Machine-learning estimates for materials that may not exist (not first-principles results):

ML-r2SCAN+rVV10 predicts that a film of NdSb(100) on MnN(100) [Fm-3m] (remark: this method failed a lab check) has a work of separation of 0.93 J/m².
ML-r2SCAN+rVV10 gives a film of CaZrO3(100) on CdZnTe2(100) [zincblende (110)] (remark: this method failed a lab check) a work of separation of 0.66 J/m².
ML-r2SCAN+rVV10 predicts that a film of NiAl(111) on BaAu2P4(001) (remark: this method failed a lab check) has a work of separation of 2.59 J/m².
ML-r2SCAN+rVV10 predicts that Pnma Tl2BeF4(001) on Fm-3m Rb2O(110) (remark: this method failed a lab check) has a work of separation of 0.82 J/m².
ML-r2SCAN+rVV10 predicts that Pm-3m BaNbO3(110) on Ia-3 Tm2O3(110) (remark: this method failed a lab check) has a work of separation of 1.56 J/m².
ML-r2SCAN+rVV10 predicts that a film of BaSb2O6(11-20) on Nb3Sn(100) (remark: this method failed a lab check) has a work of separation of 3.87 J/m².
ML-r2SCAN+rVV10 gives a film of TiTe2(0001) on Zr3GeO8(001) (remark: this method failed a lab check) a work of separation of 0.34 J/m².
ML-r2SCAN+rVV10 gives a film of HfRu(100) on cubic TaN(100) (remark: this method failed a lab check) a work of separation of 4.27 J/m².
ML-r2SCAN+rVV10 gives P4/nmm PbClF(001) on I4/mmm Ba4As2O(001) (remark: this method failed a lab check) a work of separation of 0.51 J/m².
ML-r2SCAN+rVV10 predicts that a film of ZrS(001) on Pd3B(110) (remark: this method failed a lab check) has a work of separation of 1.72 J/m².
ML-r2SCAN+rVV10 gives a film of TiTc(100) on Rh(111) (remark: this method failed a lab check) a work of separation of 5.37 J/m².
ML-r2SCAN+rVV10 predicts that Fm-3m TiN(100) on Fm-3m BaSe(100) (remark: this method failed a lab check) has a work of separation of 0.56 J/m².
ML-r2SCAN+rVV10 gives a film of RbBr(110) on TlCl(110) (remark: this method failed a lab check) a work of separation of 0.36 J/m².
ML-r2SCAN+rVV10 gives a film of Zn(0001) on WC(11-20) (remark: this method failed a lab check) a work of separation of 2.74 J/m².
ML-r2SCAN+rVV10 predicts that a film of TiIr3(110) on Cu15Si4(110) (remark: this method failed a lab check) has a work of separation of 4.48 J/m².
ML-r2SCAN+rVV10 predicts that I4/mmm NbGa3(101) on R-3c Al2O3(01-12), fit 2 (remark: this method failed a lab check) has a work of separation of 1.23 J/m².